Estimates for ideal, clean interfaces

compound, theory, remark, result
Fm-3m NdS(100) on Pm-3m YMg(110), ML-predicted r2SCAN+rVV10, -, work per unit area to separate the interface into two free surfaces 1.2 J/m^2
R-3m Sr3V2O8(0001) on Pnma K2SO4(100), ML-predicted r2SCAN+rVV10, -, work per unit area to separate the interface into two free surfaces 0.8 J/m^2
cubic Ir(111)/cubic ScB12(100) junction, ML-predicted r2SCAN+rVV10, -, work per unit area to separate the interface into two free surfaces 4.8 J/m^2
fcc Cu(111)/perovskite Ti3AlC(111) junction, ML-predicted r2SCAN+rVV10, -, work per unit area to separate the interface into two free surfaces 3.7 J/m^2
Fm-3m Pd(111) on Fm-3m CaO(100), ML-predicted r2SCAN+rVV10, this method failed a lab check: work of separation, work per unit area to separate the interface into two free surfaces 1.2 J/m^2
CrB-type TaB(010)/trigonal MgCl2(0001) junction, ML-predicted r2SCAN+rVV10, this method failed a lab check: work of separation, work per unit area to separate the interface into two free surfaces 0.6 J/m^2
Im-3m Mo(100) on P6/mmm NbAu2(11-20), ML-predicted r2SCAN+rVV10, -, work per unit area to separate the interface into two free surfaces 4.2 J/m^2
Tl(0001)/TiSi(110) stack, ML-predicted r2SCAN+rVV10, "this method has passed no lab check, and failed one on pairs that react", reversible work per unit area to separate the interface into two free surfaces 1.2 J/m^2
hexagonal Mg(0001)/cubic Mo3Ga(110) junction, ML-predicted r2SCAN+rVV10, -, work per unit area to separate the interface into two free surfaces 2.7 J/m^2
Zr(0001)/LaOCl(001) stack, ML-predicted r2SCAN+rVV10, this method failed a lab check: a work of adhesion's change between two substrates, reversible work per unit area to separate the interface into two free surfaces 0.9 J/m^2
bcc Mo(111)/monoclinic In6S7(001) junction, ML-predicted r2SCAN+rVV10, this method failed a lab check: work of separation, work per unit area to separate the interface into two free surfaces 2.7 J/m^2
pyrochlore Bi2Ir2O7(100)/spinel MgSc2S4(100) junction, ML-predicted r2SCAN+rVV10, this method failed a lab check: work of separation, work per unit area to separate the interface into two free surfaces 2 J/m^2